Properties predicted by machine learning:

We ran ML-r²SCAN on Sr2Ge3 (No. 92) (remark: without LO-TO splitting) and found that its top optical phonon is 230 cm-1.

We ran ML-r2SCAN+U on Ti15IrO32 (C2) (remark: without LO-TO splitting) and found that its top optical phonon is 831 cm-1.